Output of a DFT surrogate for known or invented materials (not calculations)

| compound | symmetry | case | method | remark | result |
|---|---|---|---|---|---|
| Rb8AcAg4Bi2P3 | P1 | - | ML-r2SCAN meta-GGA | - | effective mass of electrons along the crystallographic c axis 0.42 m0 |
| Sn2Yb2Zn | P4/mbm | - | ML-r2SCAN meta-GGA | - | CIE 1976 lightness 76.1 |
| Sc2Pt/4H-SiC(000-1) Schottky contact | - | - | ML-r²SCAN with HSE06 band edges | this method failed a lab check | barrier height Φ_Bp 1.95 eV |
| Ag2FPd | P-6m2 | - | ML-r2SCAN meta-GGA | - | intensity reflection coefficient at 450 nm 35.9 % |
| Li3Sc2Se6Y | R3m | at T = 300 K | ML-r2SCAN meta-GGA | - | four-phonon share of heat-carrying phonon scattering in per cent 14.8 |
| Ac4H6NP | P-1 | - | ML-r²SCAN + spin-orbit coupling | - | conduction-band spin splitting 0.0 meV |
| HoLiTe2 | P-421m | - | ML-r²SCAN+rVV10 and r²SCAN | - | largest shear component of the piezoelectric strain tensor 12.8 pC/N |
| Ba3O8Si2Sr | P-3m1 | - | ML-r²SCAN + spin-orbit coupling | - | electronic band gap at the r2SCAN+SOC level 5.28 eV |
| FeN4O14V | P1 | - | ML-r²SCAN+U and HSE06 | - | maximum longitudinal piezoelectric strain coefficient 5.3 pC/N |
| GaO3Y | R-3c | - | ML-r2SCAN meta-GGA | - | α_e 2.10 |
| CuNi4Zr | F-43m | - | ML-r2SCAN meta-GGA | - | universal anisotropy index (5G_V/G_R + K_V/K_R − 6) 0.072 |
| InIrSnY | P4mm | - | ML-r2SCAN meta-GGA | - | atomic volume 22.3 Å^3/atom |
| B7BiO24Sb2Sc6 | C2/c | at T = 300 K | ML-r2SCAN meta-GGA | - | median mean free path of heat carriers 19.9 nm |
| ErAuAl4Si2 | R-3m | - | ML-r2SCAN meta-GGA | - | intensity reflection coefficient at 633 nm 49.9 % |
| S4Zn2Zr | P4122 | - | ML-r²SCAN shifted to the HSE06 gap | - | predicted absorption onset relative to the band gap 0.509 eV |
| N2STh2 | P-3m1 | - | ML-r²SCAN+rVV10 | - | max. phononic bandgap width 32 cm-1 |
| AlBa2Co2 | C2/c | - | ML-r2SCAN meta-GGA | - | interband ε_2 averaged over 800–2500 nm 26.6 |
| Ga3Ge4Mo6 | P-6m2 | - | ML-r2SCAN meta-GGA | - | atomic volume 15.7 Å^3/atom |
| Sr6Si2Sn6Rh | P4/nmm | - | ML-r2SCAN meta-GGA | - | product of resistivity and mean free path 35.1 ×10⁻¹⁶ Ω m² |
| CoPTi4 | P4/mcc | - | ML-r2SCAN meta-GGA | - | phonon free energy F_ph(100 K) 38.5 meV per atom |
| NaPrGeS3 | P3m1 | - | ML-r²SCAN+rVV10 | - | modulus of elasticity 60 GPa |
| Ta3S2(010) deposited on Nb3Pt(110) | - | - | ML-r²SCAN+rVV10 | - | contact potential 0.91 eV |
| O6PdPt2Ti | Cmmm | at T = 300 K | ML-r²SCAN+U | - | median mean free path of heat carriers 120 nm |
| NiO6Rh2Ti | Cmmm | - | ML-r²SCAN+U | - | sum of IR intensities 8583 km/mol |
| O6Pb2UV | Fm-3m | - | ML-HSE06 hybrid DFT | - | electronic polarizability 21.6 Å³ per formula unit |
| Ge2La2Mg | P4/mbm | - | ML-r2SCAN meta-GGA | - | product of resistivity and mean free path 38.7 ×10⁻¹⁶ Ω m² |
| Au2PdZn6 | C2/m | - | ML-r2SCAN meta-GGA | - | largest intraband plasma frequency 7.70 eV |
| Mg2ZnSi2O7 | P-421m | - | ML-r2SCAN meta-GGA | - | effective mass of electrons along the crystallographic c axis 0.48 m0 |
| ClErO3Se | P21/c | - | ML-r2SCAN meta-GGA | - | m*_pol (electron) 5.6 m0 |
| AsBeCs2H | P21/m | - | ML-r²SCAN + spin-orbit coupling | - | conduction-band spin splitting 0.0 meV |
| Rh3SnY2 | Pmm2 | - | ML-r2SCAN meta-GGA | - | plasmonic FOM (−Re ε/Im ε) at 633 nm 0.13 |
| BaGaN | Cmcm | - | ML-r²SCAN+rVV10 | - | luminous transmittance T_lum for a 10 nm thin film 57.1 % |